Formula, Space group, System, Theory, Remark, (+/0) donor level above the valence band [eV]
ordered Ga0.8Al0.2Sb, No. 160, Fe-for-Al substitution, ML-r2SCAN+rVV10 with HSE06 band edges, further charges may be stable, 0.01
NaAlCr4Te8, F-43m, Cr vacancy, ML-r2SCAN with HSE06 band edges, further charges may be stable, 0.19
Zn3TeS2, No. 9, S self-interstitial, ML-r2SCAN+rVV10 with HSE06 band edges, further charges may be stable, 0.37
Cs2NaBAs2, No. 12, vacant B site, ML-HSE06, further charges may be stable, 0.63
Tb3CrSe6 (terbium chromium selenide), No. 58, Tb on the Cr site, ML-r2SCAN with HSE06 band edges, further charges may be stable; 4f levels left out, 0.01
ordered Ca3BiAs0.5P0.5, No. 14, Se-for-As substitution, ML-HSE06, further charges may be stable, 1.43
La6MoO12, R-3, Mo on La's site, ML-HSE06, further charges may be stable, 3.04
MgS, F-43m, S vacancy, ML-DD-RSH-CAM, further charges may be stable, 3.23
MgCdSi2P4, I-4, Zn on Cd's site, ML-r2SCAN with HSE06 band edges, further charges may be stable, 0.01
Ca6PN2I3, No. 12, vacant N site, ML-r2SCAN with HSE06 band edges, further charges may be stable, 2.71
ZnInAlO4 (zinc indium aluminum oxide), No. 63, In on the Zn site, ML-r2SCAN with HSE06 band edges, further charges may be stable, 3.32
Na2H3IO6, No. 146, Al-for-Na substitution, ML-HSE06, further charges may be stable, 3.30